These calculated values have been blurred a little, so none is exact

formula & symmetry & case & functional & remark & result \\
\hline
bulk hexagonal BN & - & C on N's site next to C on N's site & approximate HSE06 & - & transition level above valence band (+1/0) -0.18 eV \\
silicon & - & nearest-neighbour configuration of the B_Si substitutional defect and a single Te atom replacing Si & approximate HSE06 & - & +1/0 charge-state transition energy above the VBM 1.35 eV \\
alpha-quartz SiO2 & P3221 & C on O's site next to F on O's site & approximate HSE06 & the host may rearrange around C_O–F_O(+3); C_O–F_O(+3) may not be converged; C_O–F_O(+1) has rearranged away from the named sites & energy of the +3/+1 transition above the valence band top 1.35 eV \\
monoclinic HfO2 & - & Y on the Hf sublattice paired with substitutional Zr on the Hf site at nearest-neighbour distance & approximate HSE06 & - & transition level above valence band (0/-1) 1.05 eV \\
cubic BAs & F-43m & nearest-neighbour pair of substitutional As on the B site and substitutional As on the B site & approximate HSE06 & - & ε(+1/0) above the valence band maximum 1.01 eV \\
β-Ga2O3 & - & nearest-neighbor pair of sulfur substituting for oxygen and aluminum replacing a gallium atom & approximate HSE06 & - & +2/0 level, VBM-referenced 2.01 eV \\
bixbyite In2O3 & Ia-3 & Be_In substitution & approximate HSE06 & - & thermodynamic charge transition level (0/-1) from the valence band 1.54 eV \\
orthorhombic Si2N2O & - & silicon vacancy & approximate HSE06 & a lower state of v_Si(+1) may be missing; v_Si can rearrange into a lower defect & +1/0 thermodynamic level (from VBM) 1.55 eV \\
bixbyite Y2O3 & - & Ge_Y substitutional defect adjacent to an interstitial H atom & approximate HSE06 & some electrons of Ge_Y–H_i(-4) may be the host's own & -2/-4 thermodynamic level (from VBM) 5.19 eV \\
α-Al2O3 & R-3c & complex of the La-on-Al substitution and substitutional Y on the Al site at nearest-neighbour separation & approximate HSE06 & - & thermodynamic 0/-1 level above the valence band 7.71 eV \\
diamond & - & one S atom in place of a host C atom immediately neighbouring the Mg-on-C substitution & approximate HSE06 & - & transition level for 0/-2 relative to the VBM 5.58 eV \\
Hf0.5Zr0.5O2 in hafnia's polar orthorhombic form, with Hf and Zr in alternate (001) planes & - & Ga occupying one Hf site in the first coordination shell of the N_O substitutional defect & approximate HSE06 & Ga_Hf–N_O(+4) has rearranged away from the named sites & transition level above valence band (+4/+3) 1.36 eV \\
zinc-blende CdTe & F-43m & Ag_Cd-Na_Cd complex & approximate HSE06 & - & ε(0/-2) − E_V 0.64 eV \\
β-Si3N4 & - & complex of Al on the Si site and interstitial O & approximate HSE06 & - & 0/-1 ionization level above the VBM 0.89 eV \\
4H-SiC & - & nearest-neighbor pair of a P_Si substitution and O at a C site & approximate HSE06 & - & E(+3/+2) − E_VBM 0.4 eV \\
wurtzite GaN & - & F_N-P_N complex & approximate HSE06 & - & transition level above valence band (+2/0) 2.48 eV \\
ZB GaAs & - & Cu_Ga-Se_As pair & approximate HSE06 & - & transition level for 0/-1 relative to the VBM -0.02 eV \\
tetragonal SrTiO3 & - & F on the O site next to Mg in place of one Ti atom & approximate HSE06 & sensitive to the host's soft mode; the perfect host can distort, which the reference lacks; the host may rearrange around F_O–Mg_Ti(+1) & +1/-1 level relative to the VBM 0.73 eV \\
zinc-blende InP & - & O on P's site next to a vacancy of In & approximate HSE06 & O_P–v_In(+2) can rearrange into a lower defect; O_P–v_In can rearrange into a lower defect; the host may rearrange around O_P–v_In(+2) & (+2/0) level measured from the valence band maximum 0.17 eV \\
quartz-type GeO2 & - & complex of aluminum substituting for germanium and silicon on the germanium site & approximate HSE06 & - & thermodynamic charge transition level (+1/0) from the valence band 0.44 eV \\
bulk 2H-WSe2 & - & single Mo atom replacing W immediately neighbouring N substituting for Se & approximate HSE06 & at or just beyond a band edge in HSE06 & location of ε(+1/0) above the valence band edge -0.73 eV \\
hafnon (HfSiO4) & - & empty O lattice site and the Si-on-Hf substitution on neighbouring sites & approximate HSE06 & - & position of the 0/-1 level above the VBM 5.01 eV \\
cubic ZnS & - & vacant S site & approximate HSE06 & - & +2/0 level relative to the VBM 1.29 eV \\
wurtzite ZnO & P63mc & N on the O sublattice as a nearest neighbour of N substituting for O & approximate HSE06 & the host may rearrange around N_O–N_O(+3) & transition level above valence band (+3/+2) 0.64 eV \\
baddeleyite (ZrO2) & - & first-neighbour pair formed by C at a site normally held by O and Cl substituting for O & approximate HSE06 & a level of C_O–Cl_O may be missing & E(+4/+3) − E_VBM 2.3 eV \\
cubic ZnTe & - & interstitial H immediately neighbouring Cl substituting for Te & approximate HSE06 & - & ε(+2/0) above the valence band maximum 0.39 eV \\
zircon, ZrSiO4 & - & P substituting for Si paired with the Si vacancy & approximate HSE06 & P_Si–v_Si can rearrange into a lower defect & transition level above valence band (0/-3) 2.49 eV \\
2H-WS2 & P63/mmc & N on S's site next to N on S's site & approximate HSE06 & N_S–N_S(-1) has its parts in two layers; N_S–N_S(-2) has its parts in two layers & (-1/-2) level measured from the valence band maximum 0.63 eV \\
diamond-cubic Ge & Fd-3m & N at a Ge site & approximate HSE06 & - & 0/-1 charge-state transition energy above the VBM 1 eV \\
2H-AlN & - & one O atom in place of a host N atom and a single Hf atom replacing Al side by side & approximate HSE06 & - & +2/+1 charge-state transition energy above the VBM 3.97 eV \\
bixbyite Sc2O3 & - & vacancy on the scandium site & approximate HSE06 & the host may rearrange around v_Sc(+2); the host may rearrange around v_Sc(+1); a lower state of v_Sc(+2) may be missing & ε(+2/+1) above the valence band maximum 0.67 eV \\
rhombohedral LaAlO3 & - & complex of a Ca_La substitution and Sr replacing a La atom & approximate HSE06 & - & ε(-1/-2) referenced to the valence band edge 0.12 eV \\